SiO₂–Al₂O₃–Ta₂O₅ glass (71.8 mol% SiO₂, 20.5 mol% Al₂O₃, 7.7 mol% Ta₂O₅) was studied in ML-HSE06 hybrid DFT (remark: a learned potential made the glass), where its predicted electronic gap counting tail states equals 5.17 eV.

Within ML-HSE06 hybrid DFT, Ge₉As₁₁Se₄₀S₄₀ glass (at.%) (remark: a learned potential made the glass) is found to have a predicted band gap E_g excluding band-tail states of 2.60 eV.

Ga₇Ge₄₅Si₁₁Te₁₈S₁₉ glass (at.%) was studied in ML-HSE06 hybrid DFT (remark: a learned potential made the glass), where its predicted band gap E_g excluding band-tail states equals 1.61 eV.

Within ML-HSE06 hybrid DFT, Si₀.₈₄Sr₀.₀₉La₀.₀₇O₁.₅₆N₀.₂₁ glass (remark: a learned potential made the glass) is found to have a predicted electronic gap counting tail states of 4.82 eV.

Si₀.₄₈La₀.₂₆Sc₀.₂₆O₁.₂₇N₀.₃₂ glass was studied in ML-HSE06 hybrid DFT (remark: a learned potential made the glass), where its predicted electronic gap counting tail states equals 4.46 eV.

Within ML-HSE06 hybrid DFT, Mn₉Si₂₄Sb₁₆Se₅₁ glass (at.%) (remark: a learned potential made the glass) is found to have a predicted band gap E_g excluding band-tail states of 2.42 eV.

Within ML-HSE06 hybrid DFT, Si₃₄Sb₉Te₂₇Se₃₀ glass (at.%) (remark: a learned potential made the glass) is found to have a predicted band gap E_g excluding band-tail states of 2.06 eV.

Within ML-r2SCAN meta-GGA, amorphous Si67Al29Y4 oxynitride with 24% N (remark: a learned potential made the glass) is found to have a predicted electronic gap counting tail states of 3.75 eV.